At the ML-r2SCAN+D4 level, a neutral Te vacancy in BiSnTe2 (Pnma) (under tellurium-rich conditions) shows a formation energy of 1.29 eV. At the ML-DFT-r2SCAN level, a neutral P vacancy in AlGaP2 (P-4m2) (P-rich) shows a formation energy of 4.32 eV. According to ML-DFT-r2SCAN, a neutral Co vacancy in CoPtSi (P2_1/m) (under cobalt-rich conditions) has a formation energy of 0.74 eV. According to ML-DFT-r2SCAN, a neutral Ba vacancy in Ba2CuTaS6 (P-3m1) (Ba-rich) has a formation energy of 6.67 eV. At the ML-DFT-r2SCAN level, a neutral K vacancy in K2SiSe3 (C2/m) (K-rich) shows a formation energy of 3.80 eV. According to ML-r2SCAN+rVV10, a neutral Te vacancy in Ba4Ge4Bi3SbTe2 (P-1) (Te-rich) has a formation energy of 2.87 eV. At the ML-r2SCAN+rVV10 level, a neutral S vacancy in HgCd4Se4S (Imm2) (S-rich) shows a formation energy of 2.15 eV. According to ML-DFT-r2SCAN, a neutral N vacancy in cesium sodium hexacyanoferrate(III) (P2_1/c) (under nitrogen-rich conditions) has a formation energy of 1.41 eV. At the ML-DFT-r2SCAN level, a neutral Ca vacancy in CaSi6N8 (Imm2) (under calcium-rich conditions) shows a formation energy of 7.71 eV. According to ML-DFT-r2SCAN, a neutral Tb vacancy in terbium(III) selenide (Pnma) (under terbium-rich conditions) has a formation energy of 7.32 eV. According to ML-DFT-r2SCAN, a neutral C vacancy in Mo2AlC (P63/mmc) (C-rich) has a formation energy of 0.28 eV. According to ML-r2SCAN+rVV10, a neutral Te vacancy in Na2MgPTe4 (P21) (Te-rich) has a formation energy of 0.51 eV. According to ML-DFT-r2SCAN, a neutral C vacancy in Mn2Nb2C3 (C2/m) (C-rich) has a formation energy of 0.90 eV. At the ML-DFT-r2SCAN level, a neutral O vacancy in Ag5GaSi2O8 (P-4) (O-rich) shows a formation energy of 3.19 eV. According to ML-DFT-r2SCAN, a neutral Ni vacancy in MgSc6CuNi16 (P-6) (under nickel-rich conditions) has a formation energy of 0.61 eV. According to ML-r2SCAN+rVV10, a neutral Cd vacancy in Cd2Zn5I12 (P2_1/m) (under cadmium-rich conditions) has a formation energy of 0.56 eV. At the ML-DFT-r2SCAN level, a neutral Sc vacancy in Sc4FeSb2S10 (Pbcm) (under scandium-rich conditions) shows a formation energy of 5.32 eV. According to ML-DFT-r2SCAN, a neutral Co vacancy in Ti3CoC4 (P1) (under cobalt-rich conditions) has a formation energy of 1.46 eV. According to ML-DFT-r2SCAN, a neutral O vacancy in thallium(III) arsenate (I-4) (under oxygen-rich conditions) has a formation energy of 1.62 eV. At the ML-DFT-r2SCAN level, a neutral Ti vacancy in Ti6ErO12 (R-3) (under titanium-rich conditions) shows a formation energy of 2.96 eV. At the ML-DFT-r2SCAN level, a neutral Hf vacancy in HfNi2Cr2 (I4/mmm) (under hafnium-rich conditions) shows a formation energy of 4.11 eV. At the ML-r2SCAN+rVV10 level, a neutral Se vacancy in Li2Sn2Se3 (I2_13) (under selenium-rich conditions) shows a formation energy of 2.51 eV. According to ML-DFT-r2SCAN, a neutral N vacancy in Mg4B2N (Cmmm) (under nitrogen-rich conditions) has a formation energy of 3.60 eV. According to ML-DFT-r2SCAN, a neutral Sn vacancy in AuSn2 (Pbca) (under tin-rich conditions) has a formation energy of 0.86 eV. At the ML-DFT-r2SCAN level, a neutral Se vacancy in SrInSe2 (P4/mmm) (under selenium-rich conditions) shows a formation energy of 2.07 eV. According to ML-r2SCAN+rVV10, a neutral Te vacancy in Ba2Sr6GdAsTe8 (P4_2/mnm) (under tellurium-rich conditions) has a formation energy of 4.48 eV. According to ML-DFT-r2SCAN, a neutral O vacancy in Ac2Bi2Hf3O12 (Pc) (under oxygen-rich conditions) has a formation energy of 4.62 eV. According to ML-DFT-r2SCAN, a neutral Ca vacancy in CaZrP2 (R-3m) (under calcium-rich conditions) has a formation energy of 5.17 eV. At the ML-DFT-r2SCAN level, a neutral Al vacancy in Lu7AlO12 (C2/c) (under aluminum-rich conditions) shows a formation energy of 11.95 eV. According to ML-DFT-r2SCAN, a neutral Ta vacancy in SrTa4O11 (P6_322) (under tantalum-rich conditions) has a formation energy of 15.57 eV. At the ML-DFT-r2SCAN level, a neutral As vacancy in Zn3As2O8 (Cmce) (under arsenic-rich conditions) shows a formation energy of 8.80 eV. At the ML-DFT-r2SCAN level, a neutral N vacancy in In2WN2 (P-3m1) (under nitrogen-rich conditions) shows a formation energy of 1.58 eV.